# Output of a DFT surrogate for known or invented materials

Calculations on the Zr2Si/ZnTe (001) contact with ML-DFT-r2SCAN yield an interfacial energy per unit area (γ_int) of 0.45 J/m².
Calculations on a-La2O3-TiO2-ZrO2-Sc2O3 (molar ratio 37:30.4:24.6:8) with ML-DFT-r2SCAN (remark: a learned potential made the glass) yield a dielectric constant κ (static) of 24.3.
Calculations on Ba4 Fe2 O10 Sc1 Y1 (P21/m, no. 11) with ML-r²SCAN+U+rVV10 yield an E_f of -3.00 eV/atom.
Calculations on F5 Sr2 (C2/c, no. 15) with ML-r²SCAN+U and HSE06 yield an ε_∞ of 2.39.
With ML-DFT-r2SCAN, we obtain for the (011) surface of KMoO2F3 (Imma) an ionization energy of 7.40 eV.
With ML-DFT-r2SCAN, we obtain for Nb3 Ni4 Pa3 (R-3, no. 148) an E_f of -0.15 eV/atom.
Calculations on NiAl (110)/LaGaO3 (100) with ML-r²SCAN+rVV10 with HSE06 band edges yield an E_c − E_F at the interface of 1.78 eV.
With ML-DFT-HSE06, we obtain for As5 Fe1 O14 (P21, no. 4) an estimated E_g of 4.01 eV.
Calculations on a-Ga2O3-SnO2-In2O3 (31.7 mol% Ga2O3 and 12.2 mol% In2O3, balance SnO2) with ML-r²SCAN+rVV10 (remark: a learned potential made the glass) yield an energy of formation of -1.85 eV/atom.
With ML-DFT-r2SCAN, we obtain for the Hf5Si3/Si (001) contact, with segregated Sr an interfacial energy per unit area (γ_int) of 0.85 J/m².
With ML-r²SCAN with HSE06 band edges, we obtain for a carbon atom occupying an oxygen lattice site in Ca1 Li1 Mo1 O6 Y1 (Pc, no. 7) (remark: further charges may be stable) a (0/−1) level relative to the valence band maximum of 3.17 eV.
Calculations on the Ti2Ga/ZnO (0001) contact with ML-r²SCAN with HSE06 band edges (remark: this method failed a lab check) yield an E_c − E_F at the interface of -0.71 eV.